crystal; symmetry; case; method; EA [eV]
Li2Ba2B10O17(OH)2; C2; (201) surface, from the bulk band edges; ML-DFT (r2SCAN); 0.9
MgAlSbTe (11-20); R3m, rhombohedral; from the bulk band edges; ML-r2SCAN+rVV10; 3.5
B4TiO8 (10-1); C2/m, monoclinic; from the bulk band edges; ML-hybrid DFT (HSE06); 5.5
Sr2TeF2 (01-12); P-3m1, trigonal; from the bulk band edges; ML-hybrid DFT (HSE06); 1.4